Values estimated by a neural network.

- SrCaTa3SbGe8O28 (#1): ML-DFT-HSE06 estimated band gap 5.1 eV
- H2Mg9Te6 (#199): ML-DFT-HSE06 estimated band gap 2.0 eV